Calculated results with some random noise added

approximate HSE06 run on 4H-SiC, C_Si-Cl_C pair (remark: C_Si–Cl_C can rearrange into a lower defect) finished: binding energy for all-neutral constituents = 2.46 eV
approximate HSE06 run on wurtzite ZnO [P63mc], nearest-neighbor pair of a Si_Zn substitution and In substituting for Zn finished: neutral-state association energy = -0.97 eV
approximate HSE06 run on hexagonal GaN, F substituting for N adjacent to the Ge_Ga substitutional defect finished: binding energy with the Fermi level at mid-gap = -0.82 eV
approximate HSE06 run on α-quartz SiO2 [P3221], fluorine interstitial paired with a F_i interstitial (remark: the host may rearrange around F_i–F_i(0); F_i(+1) can rearrange into a lower defect; F_i can rearrange into a lower defect) finished: binding energy when E_F lies at the valence band's top = 0.5 eV
approximate HSE06 run on monoclinic HfO2, Lu on the Hf site next to S in place of one O atom (remark: a level of Lu_Hf–S_O may be missing) finished: binding energy, neutral complex from neutral partners = 1.47 eV
approximate HSE06 run on diamond cubic Si, V_Si-V_Si pair finished: complex binding energy for total charge +1 = 2.29 eV